Machine-learning estimates, not calculations

| formula | theory | remark | result |
|---|---|---|---|
| Zr5Si3(0001) [P6_3/mcm] deposited on InP(111)B [F-43m] | surrogate r²SCAN+rVV10 | this method failed a lab check: work of separation | work per unit area to separate the interface into two free surfaces 3.02 J m-2 |
| K(110) on NbB(010) (CrB structure) | surrogate r²SCAN+rVV10 | this method has passed no lab check, and failed one on pairs that react | reversible work per unit area to separate the interface into two free surfaces 0.74 J m-2 |
| P63/mcm Zr5Si3(10-10) on P4/mmm CoPt(001) | surrogate r²SCAN+rVV10 | - | work per unit area to separate the interface into two free surfaces 5.04 J m-2 |
| AlP(111)A [F-43m] deposited on InGaO3(10-10) [P6_3/mmc] | surrogate r²SCAN+rVV10 | - | work per unit area to separate the interface into two free surfaces 1.48 J m-2 |
| Mo3Te4(10-11) [R-3] deposited on Ir3Si(101) [I4/mcm] | surrogate r²SCAN+rVV10 | - | work per unit area to separate the interface into two free surfaces 1.77 J m-2 |
| I4mm BaSrTi2O6(100) [perovskite (110)] on C2/m Ga2O3(100) | surrogate r²SCAN+rVV10 | - | work per unit area to separate the interface into two free surfaces 0.73 J m-2 |
| HfC(100) [Fm-3m] deposited on Ba4Sb2O(001) [I4/mmm] | surrogate r²SCAN+rVV10 | this method failed a lab check: work of separation | work per unit area to separate the interface into two free surfaces 0.67 J m-2 |
| Mo3Ga(100) [Pm-3n] deposited on V2AlC(0001) [P6_3/mmc] | surrogate r²SCAN+rVV10 | - | work per unit area to separate the interface into two free surfaces 5.16 J m-2 |